Estimates from a network trained on simulations for possibly hypothetical materials (not first-principles results).

When TiIr on InP(110) is calculated with ML-r2SCAN with HSE06 band edges (remark: this method failed a lab check), the electron barrier is 0.2 eV.
When the interface between V3Ir and Si(110), with Al segregated at the interface is calculated with ML-r2SCAN with HSE06 band edges (remark: this method failed a lab check), the electron barrier is 0.6 eV.
When the interface between Sb and c-BN(001) is calculated with ML-r2SCAN with HSE06 band edges (remark: this method failed a lab check), the electron barrier is 3.1 eV.
When the interface between HfC and Ge(111) is calculated with ML-r2SCAN with HSE06 band edges (remark: this method failed a lab check), the electron barrier is 0.5 eV.
We ran ML-r2SCAN with HSE06 band edges on the interface between CrPt3 and BP(001) (remark: this method failed a lab check) and found that its electron barrier is 1.3 eV.
When the interface between CoSn2 and Ge(110) is calculated with ML-r2SCAN with HSE06 band edges (remark: this method failed a lab check), the electron barrier is 0.6 eV.
When the interface between YRh and CdZnTe2(001) is calculated with ML-r2SCAN with HSE06 band edges (remark: this method failed a lab check), the electron barrier is 0.3 eV.
When the interface between Rh2Sn and ZnTe(110) is calculated with ML-r2SCAN with HSE06 band edges (remark: this method failed a lab check), the electron barrier is 1.2 eV.
We ran ML-r2SCAN with HSE06 band edges on Hf4CuSi4 on BeTe(001) (remark: this method failed a lab check) and found that its electron barrier is 1.7 eV.
When the interface between V2AlC and 4H-SiC(000-1) is calculated with ML-r2SCAN with HSE06 band edges (remark: this method failed a lab check), the electron barrier is 0.7 eV.
We ran ML-r2SCAN with HSE06 band edges on the interface between PtAl2 and ZnS(110) (remark: this method failed a lab check) and found that its electron barrier is 1.4 eV.
We ran ML-r2SCAN with HSE06 band edges on the interface between V2C and GaN(10-10) (remark: this method failed a lab check) and found that its electron barrier is 0.6 eV.
When Mo3Ga on β-Ga2O3(100) is calculated with ML-r2SCAN with HSE06 band edges (remark: this method failed a lab check), the electron barrier is 0.4 eV.
When the interface between Hf2Si and diamond(110) is calculated with ML-r2SCAN with HSE06 band edges (remark: this method failed a lab check), the electron barrier is 4.3 eV.
When the interface between Ta5B6 and 4H-SiC(0001) is calculated with ML-r2SCAN with HSE06 band edges (remark: this method failed a lab check), the electron barrier is 1.1 eV.
We ran ML-r2SCAN with HSE06 band edges on TiCu2Al on O-terminated diamond(001) (remark: this method failed a lab check) and found that its electron barrier is 3.1 eV.
When the interface between FeCo2Si and 6H-SiC(000-1) is calculated with ML-r2SCAN with HSE06 band edges (remark: this method failed a lab check), the electron barrier is 1.1 eV.
When the interface between Nb3In and AlGaN2(10-10) is calculated with ML-r2SCAN with HSE06 band edges (remark: this method failed a lab check), the electron barrier is 1.8 eV.
We ran ML-r2SCAN with HSE06 band edges on Rh2Sn on O-terminated diamond(001) (remark: this method failed a lab check) and found that its electron barrier is 2.9 eV.
When RuO2 on SiGe(110) is calculated with ML-r2SCAN with HSE06 band edges (remark: this method failed a lab check), the electron barrier is 0.6 eV.
We ran ML-r2SCAN with HSE06 band edges on the interface between Pd2Ge and c-BN(110) (remark: this method failed a lab check) and found that its electron barrier is 2.6 eV.
When the interface between Zn and N-terminated diamond(111) is calculated with ML-r2SCAN with HSE06 band edges (remark: this method failed a lab check), the electron barrier is 0.5 eV.
When the interface between RhSi and ZnO(10-10) is calculated with ML-r2SCAN with HSE06 band edges (remark: this method failed a lab check), the electron barrier is -0.1 eV.
We ran ML-r2SCAN with HSE06 band edges on the interface between ZrH and Si(111), with Te segregated at the interface (remark: this method failed a lab check) and found that its electron barrier is 0.3 eV.
We ran ML-r2SCAN with HSE06 band edges on the interface between ZrZn2 and 3C-SiC(110) (remark: this method failed a lab check) and found that its electron barrier is 0.5 eV.
We ran ML-r2SCAN with HSE06 band edges on the interface between Lu and GaN(10-10) (remark: this method failed a lab check) and found that its electron barrier is 0.7 eV.
When WC on diamond(110) is calculated with ML-r2SCAN with HSE06 band edges (remark: this method failed a lab check), the electron barrier is 4.2 eV.
When Hf2Cu on AlN(0001) is calculated with ML-r2SCAN with HSE06 band edges (remark: this method failed a lab check), the electron barrier is 2.9 eV.
When the interface between Ni3Ga and 6H-SiC(000-1) is calculated with ML-r2SCAN with HSE06 band edges (remark: this method failed a lab check), the electron barrier is 1.0 eV.
We ran ML-r2SCAN with HSE06 band edges on the interface between ZrRuSi and β-Ga2O3(001) (remark: this method failed a lab check) and found that its electron barrier is 0.0 eV.
When Ag3Sn on GaN(10-10) is calculated with ML-r2SCAN with HSE06 band edges (remark: this method failed a lab check), the electron barrier is 1.2 eV.
When the interface between LaTe and AlN(0001) is calculated with ML-r2SCAN with HSE06 band edges (remark: this method failed a lab check), the electron barrier is 0.9 eV.